Predictions of a model fitted to DFT for possibly hypothetical materials.

Compound; Space group; Case; Functional; Result
CsInSb₂As₂; C2, No. 5; temperature: 300; ML-r2SCAN+rVV10; lattice contribution to the thermal conductivity at 300 K (directional average, single isotope per element, r2SCAN + BTE) 1.14 W/(m K)
Ba2PdCu2ZnO6; P4/mmm; at 300 K; ML-DFT-r2SCAN; isotopically pure lattice thermal conductivity 3.4 W/(m K)
Tl2Hg3Te4; C2/c; temperature: 300; ML-DFT-r2SCAN; lattice contribution to the thermal conductivity at 300 K (directional average, single isotope per element, r2SCAN + BTE) 0.292 W/(m K)
CaScSiO₄F; P2₁2₁2₁, No. 19; at 300 K; ML-DFT-r2SCAN; isotopically pure lattice thermal conductivity 3.01 W/(m K)